compound  symmetry  method  density of states at the Fermi level [per eV per atom]
orthorhombic YbMn7Nb42Co2Mo7  #65  ML-r2SCAN  0.9